Estimates for ideal, clean interfaces

{"compound": "film of Sn(100) on Ba2ZnBi2(011)", "method": "ML-predicted r²SCAN+rVV10", "remark": "this method failed a lab check: work of separation", "work of separation W_sep [J m-2]": 0.9}
{"compound": "Ca(111)/C54-type TiSi2(111) interface", "method": "ML-predicted r²SCAN+rVV10", "remark": "this method has passed no lab check, and failed one on pairs that react", "work of separation W_sep [J m-2]": 2}
{"compound": "film of LiTl(110) on Fe3C(010)", "method": "ML-predicted r²SCAN+rVV10", "work of separation W_sep [J m-2]": 2.1}
{"compound": "R-3 Pd20Te7(11-20) on Pnma Ni2Ge(100)", "method": "ML-predicted r²SCAN+rVV10", "work of separation W_sep [J m-2]": 2.6}
{"compound": "film of ZrN(100) on NdPdBi(100)", "method": "ML-predicted r²SCAN+rVV10", "remark": "this method failed a lab check: work of separation", "work of separation W_sep [J m-2]": 1.4}
{"compound": "film of NaRhO2(10-14) on K2HgO2(001)", "method": "ML-predicted r²SCAN+rVV10", "work of separation W_sep [J m-2]": 0.4}
{"compound": "film of Ba2NF(10-14) on AlInAs2(100) [zincblende (110)]", "method": "ML-predicted r²SCAN+rVV10", "work of separation W_sep [J m-2]": 0.9}
{"compound": "P21/m ZrTe3(10-1) on F-43m CdTe(110)", "method": "ML-predicted r²SCAN+rVV10", "remark": "this method failed a lab check: work of separation", "work of separation W_sep [J m-2]": 0.3}
{"compound": "Ag(001) on W5Si3(101) (W5Si3 structure)", "method": "ML-predicted r²SCAN+rVV10", "remark": "this method has passed no lab check, and failed one on pairs that react", "work of separation W_sep [J m-2]": 2.5}
{"compound": "film of Pb(100) on orthorhombic BaTiO3(010)", "method": "ML-predicted r²SCAN+rVV10", "remark": "this method failed a lab check: work of separation", "work of separation W_sep [J m-2]": 0.5}
{"compound": "film of MnIr(110) on 1T'-MoTe2(001)", "method": "ML-predicted r²SCAN+rVV10", "work of separation W_sep [J m-2]": 1.5}
{"compound": "film of Ir(111) on Mo5Si3(101)", "method": "ML-predicted r²SCAN+rVV10", "work of separation W_sep [J m-2]": 5.2}
{"compound": "film of Re(0001) on RuB2(100)", "method": "ML-predicted r²SCAN+rVV10", "work of separation W_sep [J m-2]": 4.9}
{"compound": "film of Bi2Te3(0001) on RuTe2(111)", "method": "ML-predicted r²SCAN+rVV10", "work of separation W_sep [J m-2]": 0.4}
{"compound": "film of LuMg(100) on TiAl(001)", "method": "ML-predicted r²SCAN+rVV10", "work of separation W_sep [J m-2]": 2.8}
{"compound": "film of In4Se3(010) on KCl(100)", "method": "ML-predicted r²SCAN+rVV10", "work of separation W_sep [J m-2]": 0.1}
{"compound": "film of YB12(110) on Ti3B4(001)", "method": "ML-predicted r²SCAN+rVV10", "work of separation W_sep [J m-2]": 4.8}
{"compound": "film of ZrRu(111) on InP(111)A", "method": "ML-predicted r²SCAN+rVV10", "remark": "this method failed a lab check: work of separation", "work of separation W_sep [J m-2]": 3.4}
{"compound": "film of Nb3S4(11-20) on BaS3(101)", "method": "ML-predicted r²SCAN+rVV10", "remark": "this method failed a lab check: work of separation", "work of separation W_sep [J m-2]": 0.5}
{"compound": "film of HoTe(100) on In4Te3(010)", "method": "ML-predicted r²SCAN+rVV10", "remark": "this method failed a lab check: work of separation", "work of separation W_sep [J m-2]": 0.5}
{"compound": "film of LaMg3(110) on trigonal SiO2(10-10)", "method": "ML-predicted r²SCAN+rVV10", "remark": "this method failed a lab check: work of separation", "work of separation W_sep [J m-2]": 3.1}
{"compound": "film of VIr3(111) on BaMg2Bi2(0001)", "method": "ML-predicted r²SCAN+rVV10", "remark": "this method failed a lab check: work of separation", "work of separation W_sep [J m-2]": 2.3}
{"compound": "P63/mmc Zn(0001) on Pm-3n Mo3Si(111)", "method": "ML-predicted r²SCAN+rVV10", "work of separation W_sep [J m-2]": 3.3}
{"compound": "P6/mmm YSi2(10-11) on Pnma Nb2C(100)", "method": "ML-predicted r²SCAN+rVV10", "work of separation W_sep [J m-2]": 2.8}